# Approximate values from a learned model for known or invented materials (not calculations)

[ML-r2SCAN+U] Mn3TiO4F2 [C222_1], for T = 300 K: median free path (heat carriers) = 25.4 nm
[ML-r2SCAN+rVV10] HoNiSb [F-43m], for T = 300 K: median free path (heat carriers) = 32.1 nm
[ML-r²SCAN] La2SnTe5Br2O14 [Pbam], for T = 300 K: median free path (heat carriers) = 10.4 nm
[ML-r²SCAN] Ca2HAuO4 [C2/m], for T = 300 K: median free path (heat carriers) = 33.0 nm